Surrogate-model predictions for known or invented materials.

## GaSb(110) covered by ZrGe
ML-r2SCAN with HSE06 band edges results
remark: this method failed a lab check
electron Schottky barrier: 0.30 eV

## CoSi2(111)/1L phosphorene junction
ML-r2SCAN+rVV10 results
Wad (unrelaxed): 1.28 J/m^2

## VWZn2Si8 (vanadium tungsten zinc silicide) [Pmmm]
ML-DFT (r2SCAN) results
modulus of rigidity (G): 118 GPa

## interface between LuMo and a-ZrO2, with 2 interfacial O atoms per nm²
ML-DFT (r2SCAN) results
remark: a learned potential made the glass; this method failed a lab check
effective workfunction Φ_eff: 3.53 eV

## Ti18BeCr5B4C15 [Cmmm]
ML-DFT (r2SCAN) results
E_form: -0.80 eV atom⁻¹

## Cs2IrBr4F2 [I4/mmm]
ML-r2SCAN+rVV10 results
CBM effective mass: 16.7 m0

## Sb5C2 [C2/m], (13-1) surface
ML-DFT (r2SCAN) results
vacuum work function: 4.33 eV

## amorphous Zn0.9Ga0.1O1.05 on monolayer WS2
ML-r2SCAN with hybrid band edges results
remark: a learned potential made the glass; this method failed a lab check
ΔEc (Zn0.9Ga0.1O1.05 minus WS2): 0.11 eV

## Zn4In2N [I41/amd], Zn and In on each other's sites, charge: 0
ML-DFT (r2SCAN) results
swap energy ΔE_swap for two nearby atoms: 0.48 eV

## MgAsS3 [C2/m]
ML-r2SCAN+rVV10 results
remark: without LO-TO splitting
highest phonon wavenumber at q = 0 (without LO–TO splitting): 435 1/cm

## CaLaYCo4Si4 [P2/m]
ML-DFT (r2SCAN) results
plasma frequency ωp: 2.93 eV

## interface between CuZn(110) and ZrSi(210)
ML-r2SCAN+rVV10 results
remark: this method failed a lab check
work of separation (WoS): 2.61 J/m^2